{"compound": "monolayer PbI2 on HfN(100)", "method": "ML-r2SCAN+rVV10 with HSE06 band edges", "remark": "this method failed a lab check", "φBn [eV]": 0.51}
{"compound": "PtTe/single-layer ZrSe2 contact", "method": "ML-r2SCAN+rVV10 with HSE06 band edges", "remark": "this method failed a lab check", "φBn [eV]": 0.24}
{"compound": "NiTe2/single-layer BiOBr contact", "method": "ML-r2SCAN+rVV10 with HSE06 band edges", "remark": "this method failed a lab check", "φBn [eV]": -0.15}
{"compound": "Td-WTe2/single-layer ZrNCl contact", "method": "ML-r2SCAN+rVV10 with HSE06 band edges", "remark": "this method failed a lab check", "φBn [eV]": 0.21}
{"compound": "Sb(0001)/single-layer GeSe contact", "method": "ML-r2SCAN+rVV10 with HSE06 band edges", "remark": "this method failed a lab check", "φBn [eV]": 1.05}
{"compound": "Ca2N/single-layer BiOCl contact", "method": "ML-r2SCAN+rVV10 with HSE06 band edges", "remark": "this method failed a lab check", "φBn [eV]": -0.35}
{"compound": "TaSe2/single-layer ZrSe2 contact", "method": "ML-r2SCAN+rVV10 with HSE06 band edges", "remark": "this method failed a lab check", "φBn [eV]": 0.64}
{"compound": "Sn(100)/single-layer ZrS3 contact", "method": "ML-r2SCAN+rVV10 with HSE06 band edges", "remark": "this method failed a lab check", "φBn [eV]": 0.11}
{"compound": "monolayer HfSe2 on NbS2", "method": "ML-r2SCAN+rVV10 with HSE06 band edges", "remark": "this method failed a lab check", "φBn [eV]": 1.19}
{"compound": "monolayer GaTe on In(101)", "method": "ML-r2SCAN+rVV10 with HSE06 band edges", "remark": "this method failed a lab check", "φBn [eV]": 0.41}
{"compound": "monolayer PtSe2 on IrO2(110)", "method": "ML-r2SCAN+rVV10 with HSE06 band edges", "remark": "this method failed a lab check", "φBn [eV]": 1.06}
{"compound": "TiS2/single-layer WSi2N4 contact", "method": "ML-r2SCAN+rVV10 with HSE06 band edges", "remark": "this method failed a lab check", "φBn [eV]": 2.38}